Estimates, from a fitted model

Columns: ML-estimated thermal conductivity [W/(m K)]; ML-estimated melting point T_m [K]; ML-estimated bulk modulus B [gigapascals]
KRbO: 1.5 900 29.7
LiCr1.3Ge0.7S4: 1.7 1200 52
Nd3In5Se12: 0.77 1300 56
Nb2Pb2PdS14Sc4: 1.3 1400 59
MnAs2: 4.8 1100 68
RbLi6Eu2O6F: 3.3 1500 79
Na6ZnSnB2N6: 3.1 1100 57
I0.98Cl0.02Br (P2_1/c): 0.67 320 8.0